Machine-learning estimates, not calculations

Zn(101̄0) (P6₃/mmc)/Co₂AlSi₂(011̄1) (P3̄m1) stack by ML-estimated r²SCAN+rVV10 -> separation work 2.01 J/m²
TbTe(100) (Fm3̄m)/Cu₃Al(021) (Pmmn) stack by ML-estimated r²SCAN+rVV10 -> separation work 1.54 J/m²
Co(101̄0) (P6₃/mmc)/CrB(021) (Cmcm) stack by ML-estimated r²SCAN+rVV10 -> separation work 5.77 J/m²
NiB(110) (Cmcm)/TiSi₂(111) (Fddd) stack by ML-estimated r²SCAN+rVV10 -> separation work 3.54 J/m²
Pt₂Si(112) (I4/mmm)/AcH₂(111) (Fm3̄m) stack by ML-estimated r²SCAN+rVV10 -> separation work 2.49 J/m²
Y₂C(0001) (R3̄m)/CdSe(101̄0) (P6₃mc) stack by ML-estimated r²SCAN+rVV10 (remark: this method failed a lab check: work of separation) -> separation work 1.79 J/m²
I41/a CaWO4(101) on Fm-3m CaF2(111) by ML-estimated r²SCAN+rVV10 -> separation work 0.63 J/m²
K(110) on Sn-ended Zr2SnC(0001) (211 MAX structure) by ML-estimated r²SCAN+rVV10 (remark: this method has passed no lab check, and failed one on pairs that react) -> ideal work of separation (W_sep) 1.42 J/m²
MgB₂(101̄1) (P6/mmm)/SrAgP(101̄2) (P6₃/mmc) stack by ML-estimated r²SCAN+rVV10 (remark: this method failed a lab check: work of separation) -> separation work 1.42 J/m²
CuSe₂(010) (Pnnm)/TiSi(110) (Pnma) stack by ML-estimated r²SCAN+rVV10 -> separation work 2.07 J/m²
I4/mmm In(101) on Pm-3m SrHg(100) by ML-estimated r²SCAN+rVV10 -> separation work 1.47 J/m²
Ga₄GeO₈(001) (C2/m)/CdS(100) (F4̄3m) stack by ML-estimated r²SCAN+rVV10 -> separation work 0.64 J/m²
Fm-3m VN(100) on Pnma Co2Si(001) by ML-estimated r²SCAN+rVV10 -> separation work 2.5 J/m²
Imma BaAg2(011) on C2/m AlNbO4(110) by ML-estimated r²SCAN+rVV10 (remark: this method failed a lab check: work of separation) -> separation work 0.99 J/m²
MoS₂(0001) (R3m)/P(010) (Cmce) stack by ML-estimated r²SCAN+rVV10 -> separation work 0.31 J/m²
TaC(100) (Fm3̄m)/Cu₆Sn₅(001) (C2/c) stack by ML-estimated r²SCAN+rVV10 -> separation work 1.75 J/m²